a-Ge-Te-S (33 at.% Te and 32 at.% S, balance Ge)
functional: ML-r²SCAN+rVV10
remark: a learned potential made the glass
Young's modulus: 21.7 GPa

amorphous silicon yttrium strontium titanium oxide (Si0.49Y0.3Sr0.15Ti0.06O1.7)
functional: ML-r2SCAN meta-GGA
remark: a learned potential made the glass
formation energy: -3.29 eV/atom

monoclinic Ra4Zn2TeSO12 in C2, monoclinic
functional: ML-HSE06 hybrid DFT
predicted band gap: 2.99 eV

a-Se-Ga-Ge (43 at.% Ga and 11 at.% Ge, balance Se)
functional: ML-r²SCAN with HSE06's shift
remark: a learned potential made the glass; this method failed a lab check
predicted Tauc gap: 1.25 eV

orthorhombic Ca2ScAlO5 in Ima2, orthorhombic, F_{O} center, in the growth limit that most favours this defect
functional: ML-r²SCAN with HSE06 band edges
remark: further charges may be stable
formation energy with Fermi level in mid gap: -0.64 eV

trigonal NiAsPO6 in P-31m, trigonal
functional: ML-PBEsol+U
electronic permittivity: 4.27

ML PbI2 contacted by Au(110)
functional: ML-r²SCAN+rVV10 with HSE06 band edges
remark: this method failed a lab check
electron barrier: 0.14 eV

a-SiScON (22.4 at.% Si, 15.5 at.% Sc, 50.3 at.% O and 11.8 at.% N)
functional: ML-r²SCAN+rVV10
remark: a learned potential made the glass
formation energy: -2.90 eV/atom

RbO(011) [Immm]/CaZrO3(100) [Pnma] junction
functional: ML-r²SCAN+rVV10
remark: this method failed a lab check
work of separation: 0.37 J/m²

Ca3Be4Zn2As6 in I4/mmm
functional: ML-HSE06 hybrid DFT
predicted band gap: 0.89 eV

trigonal divanadium nitride (V2N) in P-31m, trigonal, (11-21)-oriented surface
functional: ML-r2SCAN meta-GGA
surface energy: 2.50 J/m²

orthorhombic CaAl4Se7 in Pmn21, orthorhombic
functional: ML-r²SCAN+rVV10
formation energy: -1.18 eV per atom

monoclinic zinc hexafluoroantimonate (ZnSb2F12) in C2, monoclinic, calculated at 300 K
functional: ML-r²SCAN+rVV10
isotopically pure lattice thermal conductivity: 1.52 W/(m K)

monoclinic ZrNi3Ge2 in C2/m, monoclinic
functional: ML-r²SCAN, quasi-harmonic to first order
mean linear thermal expansion at 300 K by r2SCAN: 10.4 10⁻⁶/K

crystalline Os3HfC4–a-ZrO2 interface, with 4.5 O/nm² at the interface
functional: ML-r2SCAN meta-GGA
remark: a learned potential made the glass
unrelaxed work of separation: 3.41 J/m²

C6H16F2N2O6SU in P-1
functional: ML-r²SCAN+rVV10
shear modulus: 9.5 GPa

cubic Ag2InGaSe4 in P-43n, cubic
functional: ML-r²SCAN+rVV10
remark: without LO-TO splitting
highest zone-center phonon: 244 cm⁻¹

TlF3(101) [Pnma] contacted by LaMg3(110) [Fm-3m]
functional: ML-r²SCAN+rVV10 with HSE06 band edges
remark: this method failed a lab check
electron barrier: -0.73 eV

orthorhombic MnNiZn2 in Immm, orthorhombic, (010)-oriented surface
functional: ML-r2SCAN meta-GGA
work function: 4.47 eV

a-Te-Ge-Se (26 at.% Ge and 3 at.% Se, balance Te)
functional: ML-HSE06 hybrid DFT
remark: a learned potential made the glass
predicted gap without tail states: 1.28 eV

Fm-3m LaP(100) on Pm-3m BaZrO3(100)
functional: ML-r²SCAN+rVV10 with HSE06 band edges
valence offset (film less substrate): 3.32 eV

AgNbO3/SrTiO3 on a (001) Ba0.5Pb0.5TiO3 substrate
functional: an ML model of a dielectric-dependent hybrid + SOC
remark: this method failed a lab check
electron barrier from the first layer into the second: 0.64 eV

triclinic KMoAt6 in P-1, triclinic
functional: ML-r²SCAN+U+rVV10
hole mass: 1.45 m_e

β-Ga1.25Al0.75O3/β-AlGa0.5In0.5O3 on a (010) β-Al0.25In0.25Ga1.5O3 substrate
functional: an ML model of a dielectric-dependent hybrid + SOC
remark: this method failed a lab check
electron barrier from the first layer into the second: -0.66 eV